Approximate values from a learned model for real and hypothetical materials.

ML-DFT (r2SCAN) gives La2ScRh5Si2 (P4/mbm, tetragonal) a perceptual lightness L* of 73.7.
ML-DFT (r2SCAN) predicts that In2RuAu (P42/mmc, tetragonal) has a perceptual lightness L* of 73.5.
ML-DFT (r2SCAN) gives La2HfZr3As4 (P-4m2) a perceptual lightness L* of 69.7.
ML-DFT (r2SCAN) predicts that LaMnIn (C2/m) has a perceptual lightness L* of 78.4.
ML-DFT (r2SCAN) gives Si2B (P63/mmc, hexagonal) a perceptual lightness L* of 71.6.
ML-DFT (r2SCAN) gives VTa5Cr4 (P4/mmm, tetragonal) a perceptual lightness L* of 77.2.
ML-DFT (r2SCAN) gives MgTiFe4 (F-43m, cubic) a perceptual lightness L* of 79.7.
ML-DFT (r2SCAN) gives YbRhIn4 (Pmma, orthorhombic) a perceptual lightness L* of 83.3.